Surrogate-model predictions

Crystal & Space group & Case & Functional & Result \\
\hline
MgO & - & Mn interstitial with charge +1, rock-salt & ML-estimated HSE06 & long-range migration barrier 0.39 eV \\
zinc-blende GaSb & - & mobile interstitial B carrying total charge 0 & ML-predicted r2SCAN & migration barrier 0.57 eV \\
zinc-blende InP & - & Pd_i in charge state +1 & surrogate HSE06 & migration barrier 0.42 eV \\
3C-SiC & - & Ni on interstitial sites [+1] & ML-estimated r2SCAN & migration energy 1.88 eV \\
Si2N2O & Cmc21 & interstitial S, q = +2, orthorhombic & ML-estimated r2SCAN & migration energy 0.99 eV \\
ZrO2 & P42/nmc & interstitial arsenic diffusion, tetragonal, charge +3 & surrogate r2SCAN & migration barrier 1.91 eV \\
C & Fd-3m & interstitially diffusing Cr carrying total charge 0, diamond-cubic & estimated r2SCAN & migration energy 2.38 eV \\
bulk 2H-MoS2 & - & interstitial Ca in the +2 charge state & ML-HSE06 & migration barrier 1.32 eV \\
hafnon, HfSiO4 & - & interstitial C atoms in the +2 charge state & ML-predicted r2SCAN & hopping barrier for long-range diffusion 1.85 eV \\
Sc2O3 & - & interstitial Ca atom in charge state +2, bixbyite & surrogate r2SCAN & diffusion barrier 1.83 eV \\
ZnSe & F-43m & C atom at an interstitial site in charge state -1, zinc-blende & ML-r2SCAN & energy barrier for diffusion (excluding formation) 0.86 eV \\
La2O3 & P-3m1 & Re substituting La and migrating via a La vacancy carrying total charge -1, hexagonal & ML-predicted r2SCAN & migration enthalpy 2.18 eV \\
Al2O3 & - & diffusing Zr interstitials with charge 0, θ-phase & ML-predicted r2SCAN & rate-limiting migration barrier 0.82 eV \\
α-quartz SiO2 & - & N_O bound to a nearest-neighbour O vacancy in charge state +3 & ML-r2SCAN & kinetic barrier to long-range diffusion 3.37 eV \\
YF3 & Pnma & vacancy-mediated As diffusion, orthorhombic, on F's site, paired with a vacancy of F, charge -1 & estimated r2SCAN & energy barrier for diffusion (excluding formation) 1.68 eV \\
TaC & - & Br_C-V_C pair, rock-salt & ML-estimated r2SCAN & migration energy 3.74 eV \\